The accepted ML-estimated enthalpy of formation ΔH_f of Cs₁₀Na₃La₃Re₂Cl₃₀ is -2.3 eV per atom. The accepted ML-estimated melting point of potassium hexabromohafnate is 1027 K. The accepted ML-estimated shear modulus of Sc₂BaAl₂O₇ is 75 GPa. The accepted ML-estimated Debye temperature of NdGa3Pd is 278 kelvin.